| formula | space group | system | functional | remark | result |
|---|---|---|---|---|---|
| SrVO3 on β-Ga2O3(010) | - | - | ML-DFT-r2SCAN | - | interfacial energy γ 0.70 J/m² |
| intermetallic Sc2MgSn2 | P4/mbm, #127 | (221) face | ML-DFT-r2SCAN | - | surface energy per unit area 1.04 J/m² |
| Rb5Ni3SbSe7 | Fmmm | at 300 K | ML-r2SCAN+rVV10 | - | lattice thermal conductivity without isotope scattering 0.70 W/m-K |
| Co (0001)/NaTaO3 (010) (orthorhombic perovskite structure) interface | - | - | ML-r2SCAN+rVV10 with HSE06 band edges | - | Ec − EF at the interface 0.40 eV |
| K6NdMo2P3O18 | P-1, #2 | Mo on the Nd site (MoNd) | ML-r2SCAN with HSE06 band edges | further charges may be stable; 4f levels left out | (0/1+) CTL above the VBM 2.95 eV |
| Cs5H2PbI6Br | P-6 | - | ML-r2SCAN and r2SCAN+rVV10 | - | electronic part of the relative permittivity (εel) 3.29 |
| MgIr2 on CdSe (0001) | - | - | ML-r2SCAN with HSE06 band edges | this method failed a lab check | Ec − EF at the interface -0.41 eV |
| GeAs2Se4 | R-3m, #166 | As monovacancy (VAs) | ML-r2SCAN+rVV10 with HSE06 band edges | further charges may be stable | (1-/0) CTL above the VBM 0.00 eV |